Estimated by a model fitted to DFT

Compound & Method & Remark & Result \\
\hline
ZrTe3(001)/NaMgAs(001) & surrogate r2SCAN+rVV10 & this method failed a lab check: work of separation & ideal work of separation (W_sep) 0.4 J/m2 \\
Nb3Au(110)/YZn(110) & surrogate r2SCAN+rVV10 & - & ideal work of separation (W_sep) 3.42 J/m2 \\
AgAuF4(100)/hexagonal GaN(11-20) & surrogate r2SCAN+rVV10 & - & ideal work of separation (W_sep) 2.02 J/m2 \\
NiAl(110) in contact with Sn-terminated 211 MAX-structured Ti2SnC(0001) & surrogate r2SCAN+rVV10 & this method has passed no lab check, and failed one on pairs that react & separation work 2.06 J/m2 \\
P42/mnm Bi2MgO6(110) on P213 RuSi(110) & surrogate r2SCAN+rVV10 & - & ideal work of separation (W_sep) 5.01 J/m2 \\
TaSb2(20-1)/Ru2Si(010) & surrogate r2SCAN+rVV10 & - & ideal work of separation (W_sep) 2.39 J/m2 \\
R-3m LiPb(11-20) on I4/mmm SrGa4(101) & surrogate r2SCAN+rVV10 & - & ideal work of separation (W_sep) 1.15 J/m2 \\
SiO2(100) [P41212]/RbHoSe2(10-11) & surrogate r2SCAN+rVV10 & - & ideal work of separation (W_sep) 1.56 J/m2 \\